Compound, Symmetry, Theory, Resistivity–mean free path product (ρλ) [×10⁻¹⁶ Ω m²]
CaCo2Zn3, Cmcm, ML-r2SCAN, 32.7
Hg5MgY6, Immm, ML-r2SCAN, 19.5
Mg4NiSn, P21/m, ML-r2SCAN, 20.0
Hf12In3Rh, P-4m2, ML-r2SCAN, 20.4
Mn6FeZnN2, P4/mmm, ML-r2SCAN, 23.2
La5GeTe5, C2/m, ML-r²SCAN+rVV10, 46.2
La3Mg4In3IrPd, Fddd, ML-r2SCAN, 23.7
Ca5Pd6Zn6, Im-3m, ML-r2SCAN, 20.2
Ta3Se4, C2/m, ML-r2SCAN, 36.9
Ca3RhAg, P21/c, ML-r2SCAN, 32.1
LaAg2Au4, Cmmm, ML-r2SCAN, 15.0
ZrPdCuCa, F-43m, ML-r2SCAN, 11.2
U3Tl2Ga2Te11, P-6m2, ML-r²SCAN+rVV10, 150
Ba11Au4In9, Cmmm, ML-r2SCAN, 34.4
Zr2MgGa3, P63/mmc, ML-r2SCAN, 23.3
CaIn2Sn2, I4/mmm, ML-r2SCAN, 15.4
Sc2VMn3, P4/mmm, ML-r2SCAN, 12.4
Bi4SnP, P4/mmm, ML-r2SCAN, 16.1
Sr4Pt3Si, Pmm2, ML-r2SCAN, 29.4
Lu2La, Pnnm, ML-r2SCAN, 20.0
Co4Ge, P3m1, ML-r2SCAN, 10.0
La2Mg6Sn3, P-62m, ML-r2SCAN, 89
Sr6Y4Ga21CuIr3, P3m1, ML-r2SCAN, 30.8
Mg5Pd4Sn, P4/mmm, ML-r2SCAN, 11.9